Surrogate-model predictions for materials that may not exist (not first-principles results)

Calculations on the (100) surface of Zn3Ni2Te5 (C2) with ML-DFT (r2SCAN) yield a surface energy per unit area of 0.35 J/m2. With ML-r2SCAN+rVV10, we obtain for a film of TiN(001) on SnO₂(110) (remark: this method failed a lab check) a W_sep of 1.74 J/m2. With ML-DFT (r2SCAN), we obtain for Cs3YIn2Te2O11 (Pnma) a mh of 3.4 m_e. Calculations on amorphous Hf–Si–O–N (20.4 at.% Hf, 18.1 at.% Si, 30.8 at.% O and 30.8 at.% N) with ML-r2SCAN+rVV10 (remark: a learned potential made the glass) yield a mass density (ρ) of 6.86 g/cm3. Calculations on F-43m ZnSe(111)A on R-3m Bi2Te2S(0001) with ML-r2SCAN+rVV10 with HSE06 band edges yield a band offset VBM(ZnSe) − VBM(Bi₂Te₂S) of 0.35 eV. Calculations on monoclinic Co₂O₅Sr₂ (No. 8) with ML-PBEsol+U yield a high-frequency relative permittivity of 6.13. With ML-HSE06 with spin–orbit coupling, we obtain for Ge/Hg0.3125Mg0.6875S on GaAs(110) (remark: this method failed a lab check) a band offset CBM(Hg₀.₃₁₂₅Mg₀.₆₈₇₅S) − CBM(Ge) of -0.26 eV. With ML-hybrid DFT (HSE06), we obtain for monoclinic BaMoY₃Zr (No. 13) an estimated band gap Eg of 0.00 eV.